Machine-learning estimates (not calculations)

Calculations on ordered Hg0.75Cd0.25S (Pmn21) with ML-r²SCAN+rVV10 yield an average electron effective mass of 0.067 mₑ.
Calculations on Pa2BaK2O7 (I4/mmm) with ML-DFT (r2SCAN) yield an average electron effective mass of 20.5 mₑ.
With ML-r²SCAN+rVV10, we obtain for Cd4BeSrAs4 (P42/m) an average electron effective mass of 0.160 mₑ.
With ML-r²SCAN+rVV10, we obtain for C10H14Mo2CdCl4N2O4 (P-1) an average electron effective mass of 15.7 mₑ.
Calculations on Si18H24Se2 (P-1) with ML-r²SCAN+rVV10 yield an average electron effective mass of 1.24 mₑ.
With ML-r²SCAN+rVV10, we obtain for C14H14As8NiO2 (P21/c) an average electron effective mass of 3.5 mₑ.
With ML-r²SCAN+rVV10, we obtain for C3H4Cl2TlN2S (P21/c) an average electron effective mass of 3.5 mₑ.
Calculations on TiTh2O6 (P212121) with ML-r²SCAN+U yield an average electron effective mass of 10.6 mₑ.
Calculations on ScBi2Li3Se6 (C2/m) with ML-DFT (r2SCAN) yield an average electron effective mass of 0.71 mₑ.
With ML-r²SCAN+rVV10, we obtain for BiSO3F (P21/m) an average electron effective mass of 0.95 mₑ.
Calculations on Zn2AlTaO6 (P21/m) with ML-r²SCAN+U yield an average electron effective mass of 0.63 mₑ.
With ML-r²SCAN+rVV10, we obtain for VSb7Pb8Br8Cl16 (I-42m) an average electron effective mass of 1.10 mₑ.